# Approximate values from a learned model for possibly hypothetical materials

ML-r2SCAN meta-GGA gives the a-SiO₂/a-HfO₂ interface with B–In oxide interlayer (cation ratio 75:25) (remark: a learned potential made the glass; this method failed a lab check; the HfO2 is largely crystalline) a ΔV_th of -0.127 V.
ML-r2SCAN meta-GGA predicts that amorphous SiO2/HfO2 with an oxide layer of U (remark: a learned potential made the glass; this method failed a lab check; the HfO2 is largely crystalline) has a ΔV_th of -0.257 V.
ML-r2SCAN meta-GGA predicts that the a-SiO₂/a-HfO₂ interface with Sr–Ge oxide interlayer (cation ratio 75:25) (remark: a learned potential made the glass; this method failed a lab check; the HfO2 is largely crystalline) has a ΔV_th of -0.923 V.
ML-r2SCAN meta-GGA gives the amorphous SiO₂/HfO₂ interface with 3.6×10¹⁴ neodymium atoms per cm² added as an oxide layer (remark: a learned potential made the glass; this method failed a lab check; the HfO2 is largely crystalline) a ΔV_th of -0.574 V.